Estimates only: a machine-learned model predicted what each named method would give, and no value below is a calculation or measurement. Some random noise has been added.

The table lists the estimated HSE06 neutral complex binding energy for the Ga-on-Ge substitution and Te substituting for Ge on neighbouring sites in germanium as about 1.6 eV.
Within estimated HSE06, the binding energy for one Mn atom in an interstitial position and a single Sb atom replacing Ge side by side in SiGe, ordered as zinc blende (the real alloy is random) (remark: all defects neutral) comes to 0.7 eV.
The estimated r2SCAN functional places the interface segregation energy (lowest-energy interface site minus semiconductor bulk site) for an interstitial Zn atom at the interface between amorphous Zr0.9Al0.1O1.95 and Si(001) (remark: an idealized interface; a learned potential made the glass) at about -0.92 eV.
Estimated r2SCAN predicts the segregation energy (minimum dopant energy over interface sites minus its energy within the semiconductor) for an extra Cu atom between lattice sites at the SiGe(001) face beneath a layer of NiSb (remark: an idealized interface) to be -1.50 eV.
If estimated HSE06 is used for the nearest-neighbour pair of the As-on-Sb substitution and a single Mn atom replacing Ga in zinc-blende GaSb (remark: all defects neutral), the resulting pairwise binding energy is about 0.48 eV.
Using estimated r2SCAN, we find that the relaxed separation work for a film of Pd(001) on rutile-type IrO2(110) with a sheet density of 4.0e14 F atoms per cm² at the interface (remark: not checked against measurements) is 1.39 J/m².
With exchange and correlation described by estimated r2SCAN, the segregation energy per atom (most stable interface position minus a position inside the semiconductor) for Ga on a host lattice site at the boundary between SiGe(110) and a film of Lu (remark: an idealized interface) is -0.6 eV.
Modelling the Al_Si substitutional defect at the WGe2 (MoSi2 type)/Si(001) interface (remark: an idealized interface) with estimated r2SCAN, one finds that the segregation energy (negative when the best interface site is more stable than a site inside the semiconductor) is about -1.5 eV.
Checked the estimated HSE06 pair binding strength (energy by which the neutral pair lies below its separate neutral constituents) for Sb substituting for Si next to an interstitial Zr atom in SiGe, ordered as zinc blende (the real alloy is random) and got -0.1 eV.
Estimated r2SCAN segregation energy (final minus initial energy as the dopant leaves the semiconductor interior for the best interface site) for interstitial B at the interface that SiGe(110) forms with YGa2 (remark: an idealized interface): -3.6 eV.
In this work, the full dissociation energy (cost of separating the cluster into a vacancy and individual dopants, all neutral) for a single Sb3BiV defect in Si (Fd-3m) at the estimated HSE06 level is about 6.47 eV.
